Compound	Functional	Remark	Valence offset (film less substrate) [eV]
cubic KZnF₃(100)/cubic Cu₃TaSe₄(110) heterostructure	ML-r²SCAN+rVV10 with HSE06 band edges	-	-2.96
PuBr3-type DyCl₃(001)/tetragonal HgCdTe₂(112) [zincblende (110)] heterostructure	ML-r²SCAN+rVV10 with HSE06 band edges	4f levels left out	-3.26
F-43m AlP(110) on I4/mmm BaO2(001), fit 2	ML-r²SCAN+rVV10 with HSE06 band edges	-	0.42
cubic Rb₂S(111)/orthorhombic FeSe₂(010) heterostructure, coincidence cell 3	ML-r²SCAN+rVV10 with HSE06 band edges	-	0.38
trigonal ZrS₂(0001)/anti-Ruddlesden-Popper Ca₄P₂O(001) heterostructure	ML-r²SCAN+rVV10 with HSE06 band edges	-	-0.99
orthorhombic InS(010)/monoclinic As₂Se₃(010) heterostructure	ML-r²SCAN+rVV10 with HSE06 band edges	-	-0.55
Fm-3m CaO(100) on Pnma CaSc2O4(001)	ML-r²SCAN+rVV10 with HSE06 band edges	-	0.34
trigonal HfS₂(0001)/tetragonal ThOSe(001) heterostructure	ML-r²SCAN+rVV10 with HSE06 band edges	-	-0.66